Surrogate-model predictions

surrogate HSE06 hybrid DFT run on α-alumina (R-3c, #167), Ge-Si pair (Ge_Al–Si_O) (remark: shallow levels aren't counted) finished: transition level above valence band (+1/0) = 3.44 eV